Surrogate-model predictions

BaPbO3(100)/tetragonal GeO2(110) by estimated r²SCAN+rVV10 → work of separation 1.24 J/m²
MgBr2(0001)/Ag3PS4(010) by estimated r²SCAN+rVV10 → work of separation 0.22 J/m²
P63/mmc C(0001) on F-43m InP(111)A by estimated r²SCAN+rVV10 (remark: this method failed a lab check: work of separation) → work of separation 0.34 J/m²
Sr3GeO(100)/Rb2PtCl6(110) by estimated r²SCAN+rVV10 → work of separation 1.57 J/m²